Estimates, from a fitted model

Columns: ML-estimated Debye temperature [K]; ML-estimated thermal conductivity [W/(cm K)]; ML-estimated formation enthalpy [eV/atom]; ML-estimated linear thermal expansion coefficient [10⁻⁶/K]
Ba0.92Ni4Sb0.83Sn11.17: 250, 0.167, -0.30, 15
Hf0.3Sc0.7: 279, 0.114, -0.10, 9
HoPd3BCo: 293, 0.201, -0.60, 11
CoY2: 199, 0.0186, -0.16, 13
Ca0.67Sr0.33Sn3: 199, 0.189, -0.46, 19
Fe0.46Mn0.54: 436, 0.169, -0.03, 14
Sr2CuTe0.32W0.68O6: 379, 0.0221, -2.40, 11
La3Ta2Se2N5 (I4/mmm): 339, 0.0263, -1.73, 10